the Ga0.5625In0.4375As/In0.625Al0.3125Ga0.0625As0.6875P0.3125 interface on Al0.5Ga0.5P(001) was studied in ML-HSE06 + spin-orbit coupling (remark: this method failed a lab check), where its hole barrier from the first layer into the second equals 0.29 eV.